Approximate values from a learned model (not first-principles results).

Calculations on the (01-12) surface of V2N in P-3m1 with ML-r²SCAN yield a surface energy of 2.5 J/m2.
Calculations on glassy SiSeS (atomic ratio Si:Se:S = 8:59:33) with ML-r2SCAN with HSE06's shift (remark: a learned potential made the glass; this method failed a lab check) yield an estimated Tauc gap of 1.8 eV.